# Learned estimates of DFT results for real and hypothetical materials (not simulated directly)

compound & method & remark & separation work [J/m²] \\
\hline
2L-NbWTe4 & ML-r²SCAN+rVV10 & this method failed a lab check & 0.38 \\
bilayer ScAgP2S6 & ML-r²SCAN+rVV10 & this method failed a lab check & 0.24 \\
2L-GeP2S6 & ML-r²SCAN+rVV10 & this method failed a lab check & 0.26 \\
2L-Ta2AgF12 & ML-r²SCAN+rVV10 & this method failed a lab check & 0.26 \\
2L-Nb2PSe2 & ML-r²SCAN+rVV10 & this method failed a lab check & 0.39 \\
2L-Ni(OH)2 & ML-r²SCAN+rVV10 & this method failed a lab check & 0.64 \\
2L-TaNi2Se3 & ML-r²SCAN+rVV10 & this method failed a lab check & 0.34 \\
2L-Bi2Se3 & ML-r²SCAN+rVV10 & this method failed a lab check & 0.29 \\
2L-MnC2Si2S2 & ML-r²SCAN+rVV10 & this method failed a lab check & 0.32 \\
2L-LaSe3 & ML-r²SCAN+rVV10 & this method failed a lab check & 0.34 \\
bilayer CrSeBr & ML-r²SCAN+rVV10 & this method failed a lab check & 0.24 \\
bilayer NaSnPO3F(OH) & ML-r²SCAN+rVV10 & this method failed a lab check & 0.57 \\